crystal; symmetry; method; energy separation to the next conduction band of the same spin [eV]
Na3Ce2AgTe6; C2/m, #12; ML-DFT-r2SCAN; 0.00
Ba3GeMo2O9; C2, #5; ML-r²SCAN+U; 0.07
Cs2V4SiIr2O18; P-1, #2; ML-DFT-r2SCAN; 0.04
LiPuH2Cl8; P-1, #2; ML-r²SCAN+rVV10; 0.07
Mg3MnZn4Te5S3; Cc, #9; ML-r²SCAN+rVV10; 0.09
RbCuVCl6; C2, #5; ML-r²SCAN+U+rVV10; 1.18
C14H8CuP4Zn2; C2/c, #15; ML-r²SCAN+rVV10; 0.01
CrSnS2; P1, #1; ML-DFT-r2SCAN; 0.13
AgMoTeO6; Cc, #9; ML-DFT-r2SCAN; 0.02
Ba2CrSbO6; I4/m, #87; ML-r²SCAN+U; 0.64
CdNiPtO4; Imma, #74; ML-r²SCAN+U; 0.55
SmVO4; I41/amd, #141; ML-DFT-r2SCAN; 0.35
Ce3(BO3)2Br3; P63/m, #176; ML-r²SCAN+U; 0.00
MnSn2F6; C2/m, #12; ML-r²SCAN+U+rVV10; 0.51
C8H7CuF3N4O4Se; Cc; ML-r²SCAN+rVV10; 0.01
Mg14MnVO16; P4/mmm, #123; ML-r²SCAN+U; 1.22
U2In3WO12; Pna21, #33; ML-r²SCAN+U; 0.01
Ce4Mg3MnSe12; Cmcm, #63; ML-DFT-r2SCAN; 0.00
CuMn3(PO4)4; Pm, #6; ML-r²SCAN+U; 0.40
CdCrF6; R-3; ML-r²SCAN+U; 2.59
CaCuF5; P21/c, #14; ML-DFT-r2SCAN; 0.01
SrGeMoO5; C2/c, #15; ML-r²SCAN+U; 0.10
Cs4Np3UO12; P42/nbc, #133; ML-DFT-r2SCAN; 0.03
Sr4CrZrO8; Cmmm, #65; ML-r²SCAN+U; 1.70